Estimated by a model fitted to DFT

Compound  Symmetry  System  Functional  Remark  Result
beta-Ga$_2$O$_3$  -  Sc-vacancy pair (Sc$_\text{Ga}$–V$_\text{O}$)  ML-estimated HSE06  shallow levels aren't counted  (0/+2) CTL above the VBM 2.79 eV
monoclinic HfO2  P21/c  B on Hf's site next to Sr on Hf's site  ML-predicted HSE06  shallow levels aren't counted  (-1/0) CTL above the VBM 0.85 eV
zinc-blende GaAs  F-43m  S on As's site next to interstitial vanadium (V, which isn't a vacancy)  surrogate HSE06  shallow levels aren't counted  (+1/+2) CTL above the VBM 0.72 eV
wurtzite BeO  -  Mg-P pair (Mg$_\text{Be}$–P$_\text{Be}$)  ML-estimated HSE06  shallow levels aren't counted  (-3/-1) CTL above the VBM 8.22 eV
cubic Y2O3  Ia-3  B on Y's site next to Ga on Y's site  ML-predicted HSE06  shallow levels aren't counted  (0/+1) CTL above the VBM 1.14 eV
4H-SiC  P63mc  Cr on C's site next to interstitial Be  estimated HSE06  shallow levels aren't counted  (+2/+3) CTL above the VBM 0.27 eV
quartz (SiO$_2$)  No. 154  I-Re pair (I$_\text{O}$–Re$_\text{Si}$)  ML-HSE06  shallow levels aren't counted  (+3/+4) CTL above the VBM 0.17 eV
α-Al$_2$O$_3$  -  C-Be pair (C$_\text{Al}$–Be$_\text{i}$)  estimated HSE06  shallow levels aren't counted  (-2/-1) CTL above the VBM 6.33 eV
Si  -  Bi-Na pair (Bi$_\text{Si}$–Na$_\text{i}$)  ML-HSE06  shallow levels aren't counted  (+1/+2) CTL above the VBM 0.78 eV
CaF2  Fm-3m  Mg on Ca's site next to Sr on Ca's site  ML-estimated HSE06  shallow levels aren't counted  (-1/0) CTL above the VBM 9.26 eV
GaN (gallium nitride)  -  P-C pair (P$_\text{N}$–C$_\text{i}$)  ML-estimated HSE06  shallow levels aren't counted  (+3/+4) CTL above the VBM 0.08 eV
h-BN  P63/mmc  F on N's site next to Nb on B's site  ML-HSE06  shallow levels aren't counted  (+2/+3) CTL above the VBM 0.62 eV
monoclinic ZrO2  P21/c  W on Zr's site next to interstitial vanadium (V, which isn't a vacancy)  surrogate HSE06  shallow levels aren't counted  (+2/+3) CTL above the VBM 2.81 eV
cubic Sc2O3  Ia-3  Mg on Sc's site next to Te on O's site  estimated HSE06  shallow levels aren't counted  (+1/+3) CTL above the VBM 1.39 eV
CdTe (cadmium telluride)  -  Ga-Cr pair (Ga$_\text{Cd}$–Cr$_\text{i}$)  ML-predicted HSE06  shallow levels aren't counted  (+2/+3) CTL above the VBM 0.04 eV
zinc-blende SiGe  F-43m  interstitial Ni next to interstitial vanadium (V, which isn't a vacancy), an ordered alloy  ML-estimated HSE06  shallow levels aren't counted  (0/+1) CTL above the VBM 0.8 eV